{"compound": "Cu7LaS12", "space_group": "Im-3", "method": "ML-r²SCAN", "remark": "without LO-TO splitting", "ω_max(Γ) [1/cm]": 407}
{"compound": "TlLiO6", "space_group": "Imm2", "method": "ML-r²SCAN", "remark": "without LO-TO splitting", "ω_max(Γ) [1/cm]": 1082}
{"compound": "CuNbAs2O8", "space_group": "P2_1/m", "method": "ML-r²SCAN", "remark": "without LO-TO splitting", "ω_max(Γ) [1/cm]": 965}
{"compound": "Na2SrTa2O7", "space_group": "I4/mmm", "method": "ML-r²SCAN", "remark": "without LO-TO splitting", "ω_max(Γ) [1/cm]": 827}